# ML estimates (not simulated directly)

ML-r2SCAN+U predicts that Ba4Nb10Fe8O41 in Ima2, no. 46 has a mh* of 6.4 m0.

ML-r2SCAN gives LuAl6Si18O2N30 in P1 a mh* of 5.4 m0.

ML-r2SCAN+rVV10 gives RbLuMnS3 in Cmcm, no. 63 a mh* of 3.5 m0.

ML-r2SCAN+rVV10 predicts that C13H6F5NO2 in P-1, no. 2 has a mh* of 8.7 m0.

ML-r2SCAN+rVV10 gives Y6OsBr10 in P-1, no. 2 a mh* of 2.08 m0.

ML-r2SCAN+rVV10, averaged at 300 K predicts that Sr2SnS3 in P-3m1, no. 164 has a mean hole effective mass mh* of 0.73 m0.

ML-r2SCAN gives Mn2SnO5 in Pnnm, no. 58 a mh* of 2.90 m0.

ML-r2SCAN gives MgP6N12H4 in Cmce, no. 64 a mh* of 2.24 m0.